Q: What does ML-HSE06 with spin–orbit coupling give for InAs/In0.4375Al0.3125Ga0.25As on InP(001) (remark: this method failed a lab check)?
A: The valence band offset Ev(InAs) − Ev(In0.4375Al0.3125Ga0.25As) is 0.29 eV.

Task: estimate the ML model of a dielectric-dependent hybrid with spin–orbit coupling result for β-Al1.25Ga0.75O3/β-Al0.5Ga1.5O3 on β-Al0.75Ga1.25O3(−201) (remark: this method failed a lab check).
Answer: valence band offset Ev(β-Al1.25Ga0.75O3) − Ev(β-Al0.5Ga1.5O3) -0.26 eV

Task: estimate the ML-r2SCAN+U result for NaAg3Cu12O8 (0001) (R-3m).
Answer: IP 5.06 eV

Q: What does ML-r²SCAN give for MnPd6Au2 (P-1)?
A: The Drude plasma frequency is 4.21 eV.

Q: What does ML-r2SCAN+rVV10 give for HgBe3Te4 (21-30) (P3m1)?
A: The surface energy per unit area is 0.43 J/m2.

Task: estimate the ML-r2SCAN+rVV10 result for TiO2(101) [P42/mnm] with a SrZnO2(100) [Pnma] overlayer (remark: this method failed a lab check).
Answer: separation work 1.34 J/m2

Q: What does ML-r2SCAN with hybrid band edges give for the a-Al0.7Ga0.3O1.5/ML MoS2 interface (remark: a learned potential made the glass; this method failed a lab check)?
A: The conduction band offset (CBO, Al0.7Ga0.3O1.5 minus MoS2) is 1.40 eV.

Q: What does ML-r2SCAN+rVV10 give for the (001) surface of NH4CaF3 (P-4m2)?
A: The IP is 7.62 eV.

Q: What does ML-optB86b-vdW give for Mg2Sn7Te10 (0001) (R-3m)?
A: The surface energy per unit area is 0.12 J/m2.

Q: What does ML-r²SCAN give for the (116) surface of Ta7B3RuW3 (Imm2)?
A: The surface energy per unit area is 3.37 J/m2.

Task: estimate the ML-r2SCAN+rVV10 result for a-Sn0.27Sb0.21Te0.52 (remark: a learned potential made the glass).
Answer: energy of formation from the elements -0.05 eV atom⁻¹

Task: estimate the ML-HSE result for a Tm dopant on a Ba site in NZP-type BaZr4(PO4)6 (remark: further charges may be stable; 4f levels left out).
Answer: donor level (+1/0) above Ev 5.57 eV

Q: What does ML-r²SCAN give for a-TeTiMgOxNy (Te:Ti:Mg = 48:37:15, O:N = 60:40) (remark: a learned potential made the glass)?
A: The form. energy is -1.52 eV atom⁻¹.

Task: estimate the ML-r2SCAN+rVV10 result for GeS2 (Fd-3m).
Answer: shear modulus G 37.5 GPa

Q: What does ML-r²SCAN give for a single arsenic impurity atom in bcc Cr?
A: The dissolution energy from the elemental solute is 0.46 eV.

Q: What does ML-r²SCAN give for Ba4Si4O11 (P21)?
A: The E_f is -3.13 eV atom⁻¹.